Estimated by a model fitted to DFT

At the estimated HSE level, Hf diffusing interstitially in fluorite-type CaF2 (4+ charge state) shows a migration barrier of 2.98 eV.

At the estimated HSE level, a Ni interstitial paired with Ta on the Al site in wurtzite AlN shows a binding energy (positive if they attract) (Fermi level at mid-gap) of 0.41 eV.

At the surrogate HSE level, Cl on the Si site paired with Cl on the Si site in 3C-SiC (remark: shallow levels aren't counted) shows a transition level above valence band (+2/+1) of 1.52 eV.

At the ML-HSE level, Y on the La site paired with C on the La site in A-La2O3 (remark: shallow levels aren't counted) shows a transition level above valence band (+3/+2) of 0.51 eV.

According to ML-HSE, Sc on the Cd site paired with Nb on the Cd site in zinc blende CdTe in F-43m, cubic has a binding energy (positive if they attract) (Fermi level at the conduction band's bottom) of 0.05 eV.

According to ML-estimated HSE, Lu on the B site paired with F on the N site in h-BN in P6_3/mmc, hexagonal (remark: shallow levels aren't counted) has a transition level below conduction band (-1/-2) of 0.52 eV.

At the ML-HSE level, Ta on the Si site paired with C on the Zr site in zircon-type ZrSiO4 shows a binding energy (positive if they attract) (C_Zr(-3) + Ta_Si(-1) → C_Zr–Ta_Si(-4)) of 2.59 eV.

According to ML-HSE, a Cu interstitial paired with B on the W site in 2H-WS2 has a binding energy (positive if they attract) (B_W(-3) + Cu_i(+1) → B_W–Cu_i(-2)) of 2.25 eV.

According to ML-predicted HSE, a N interstitial paired with Mn on the Sc site in C-type Sc2O3 (remark: shallow levels aren't counted) has a transition level above valence band (0/-1) of 2.71 eV.

According to ML-HSE, a Fe interstitial paired with a Co interstitial in Si-I has a binding energy (positive if they attract) (Co_i(+1) + Fe_i(0) → Co_i–Fe_i(+1)) of 0.28 eV.

According to ML-estimated HSE, Ti on the Al site paired with P on the O site in θ-Al2O3 in C2/m, monoclinic has a binding energy (positive if they attract) (P_O(-1) + Ti_Al(0) → P_O–Ti_Al(-1)) of 0.38 eV.

At the ML-estimated HSE level, Mg on the Ga site paired with Be on the Ga site in GaSb-I shows a binding energy (positive if they attract) (Fermi level at the valence band's top) of -0.21 eV.